Surrogate-model predictions

At the ML-estimated DFT-HSE06 level, the nitrogen-carbon pair (N_As–C_Al) in cubic AlAs shows a binding energy (positive if they attract) (C_Al(-1) + N_As(0) → C_Al–N_As(-1)) of 0.71 eV.
At the ML-estimated DFT-HSE06 level, the oxygen-arsenic pair (O_i–As_O) in β-Ga2O3 (remark: shallow levels aren't counted) shows a transition level above valence band (+1/-1) of 3.04 eV.
At the ML-DFT-HSE06 level, interstitial tungsten (W_i) diffusion in zinc-blende ZnTe (q=+3) shows a migration barrier of 1.21 eV.
At the ML-DFT-HSE06 level, Cl on Ge's site next to P on Ge's site in diamond-cubic Ge (space group Fd-3m) (remark: shallow levels aren't counted) shows a transition level above valence band (+1/0) of 0.46 eV.